This document contains no calculations or measurements, only machine-learned estimates of what each named method would give. Some random noise has been added.

Our surrogate HSE06 estimate of the binding energy (positive if they attract) (between neutral defects) for the (Li_Si–Ru_Ge) defect complex in zinc blende SiGe (an ordered alloy) is about 1.61 eV.
Estimated association energy for neutral pair from neutral constituents (isolated defects minus complex) for a lithium–tungsten defect pair (Li_Ge–W_i) in zinc-blende Si0.5Ge0.5 (ordered alloy) (surrogate HSE06): about 2.2 eV.
For the P3V complex in Si with a single Al interstitial attached, the surrogate HSE06 trap binding energy (last interstitial only, all species neutral, positive if trapped) is 5.0 eV.
Surrogate HSE06 | interstitial Ru added to a complex of one vacancy and three Sb on adjoining lattice sites in Si | interstitial trapping energy (energy before capture minus energy after, neutral charge states throughout) | about 2.2 eV
Surrogate HSE06 predicts the binding energy of the added interstitial for a single Cr interstitial attached to the Se3V complex in diamond cubic Si (Fd-3m) (remark: all defects neutral) to be about 1.0 eV.
What does surrogate HSE06 give for the cluster binding energy (isolated neutral vacancy and dopants minus the neutral cluster) of the vacancy-dopant cluster Ga3BeV in Si? about 5.9 eV.
The surrogate HSE06 functional places the complex binding energy (energy released on pairing) for neutral defects for the (Sr_Si–W_Si) defect complex in zinc-blende SiGe (alloy with ordered site occupancy) at 0.7 eV.
At the surrogate HSE06 level, the binding energy of the complex (neutral pair from neutral constituents, energy cost of separating the pair) for the Ta_Ge–Sn_Ge complex in diamond-cubic Ge is about -0.1 eV.
In the surrogate HSE06 description of a manganese–fluorine defect pair (Mn(Si)–F(Si)) in Si (silicon), the pairing energy for neutral pair from neutral constituents (energy cost of separating the pair) is 2.1 eV.
